A fitted model's guesses for possibly hypothetical materials:

C15H13NO3 in P-1 by ML-r2SCAN+rVV10 => effective hole mass 8.9 m_e
Np3LiNa2S6 in C2/m by ML-r2SCAN => effective hole mass 1.57 m_e
Li4TiPo2Se2 in I-42m by ML-r2SCAN+rVV10 => effective hole mass 0.92 m_e
GaNaOS in Pmc2_1 by ML-r2SCAN => effective hole mass 1.62 m_e
Li2SrCaBi2 in P-3m1, carriers: holes by ML-HSE06 with spin-orbit coupling where it matters, averaged at 300 K, over all directions => avg. mh* at the HSE06 level 0.178 m_e
CaGeF6 in R-3 by ML-r2SCAN+rVV10 => effective hole mass 16.1 m_e
ordered Hf0.5Zr0.5SiSnO6 in C2/m by ML-r2SCAN => effective hole mass 2.47 m_e
Lu2CaO4 in I4/mmm by ML-r2SCAN => effective hole mass 1.46 m_e
CsAc2CuS4 in Cmcm by ML-r2SCAN+rVV10, without spin-orbit coupling, averaged at 300 K, over all directions => direction-averaged hole mass 2.32 m_e
Ca2Rb2Si3O9 in Pc by ML-r2SCAN => effective hole mass 15.5 m_e
TiCu3O4 in P2/m by ML-r2SCAN+U => effective hole mass 3.7 m_e
C10H16Hf4O5 in C2/c by ML-r2SCAN+rVV10 => effective hole mass 5.1 m_e
Sc2BaSe4 in Pnma by ML-r2SCAN => effective hole mass 0.63 m_e
ordered Ba0.5Ca0.5ZrO3 in I4mm by ML-r2SCAN => effective hole mass 2.08 m_e
SrAg2F4 in I4/mmm by ML-r2SCAN, without spin-orbit coupling, averaged at 300 K => direction-averaged hole mass 4.4 m_e
AlCdSbSe in R3m by ML-HSE06 with spin-orbit coupling where it matters, averaged at 300 K, over all directions => avg. mh* at the HSE06 level 0.36 m_e
Rb8Mg4Cd3PbBr24 in Imm2 by ML-r2SCAN+rVV10 => effective hole mass 1.83 m_e
Hg4Cs3PBr6ClF9 in C2 by ML-r2SCAN+rVV10 => effective hole mass 4.3 m_e
Ti4Ta2O13 in C2/c by ML-r2SCAN => effective hole mass 3.18 m_e
C14H12N4O4 in P-1 by ML-r2SCAN+rVV10, averaged at 300 K => direction-averaged hole mass 6.4 m_e
Cd3Sr3Rb4Fr8Te12 in P-6m2 by ML-r2SCAN+rVV10 => effective hole mass 1.58 m_e
Na6GeO5 in I4mm by ML-r2SCAN => effective hole mass 7.2 m_e
PtTm6Y2Ra4O18 in P3m1 by ML-r2SCAN => effective hole mass 5.2 m_e
CrPbCsCl6 in P312 by ML-r2SCAN+U+rVV10 => effective hole mass 14.1 m_e